- Li3Al7Sn3S15 (space group P-1): ML-r2SCAN zero-point energy 47 meV per atom